Estimates, from a fitted model

Bi0.22Sb1.78Te3 possesses an ML-estimated rigidity modulus of 17.5 GPa.
props['Ti3NbSn2N2']['ML-estimated shear modulus'] = '75 GPa'